Machine-learning estimates, not calculations

According to ML-estimated r2SCAN+rVV10, Ca (111)/anti-CdI2-type Nb<sub>2</sub>C (01−12) (remark: this method has passed no lab check, and failed one on pairs that react) has a work of separation of 2.04 J/m².
According to ML-estimated r2SCAN+rVV10, a SrTl (110) (Pm-3m)/CuAl (001) (C2/m) junction has a work of separation of 2.15 J/m².